Estimates for ideal, clean interfaces

## film of cubic LaPt$_{2}$(100) on fluorite-type RaF$_{2}$(111)
ML-r2SCAN+rVV10 results
remark: this method failed a lab check: work of separation
ideal work of separation: 1.26 J m⁻²

## film of orthorhombic KNbO$_{3}$(100) on tetragonal RbN$_{3}$(112)
ML-r2SCAN+rVV10 results
ideal work of separation: 0.49 J m⁻²